Ba<sub>4</sub>GeSe<sub>5</sub> (No. 79) was studied in ML-r²SCAN+rVV10, where its energy difference between the first and second conduction bands equals 0.5 eV.
Within ML-r²SCAN+rVV10, Si<sub>16</sub>H<sub>19</sub>OP (No. 7) is found to have an energy difference between the first and second conduction bands of 0.0 eV.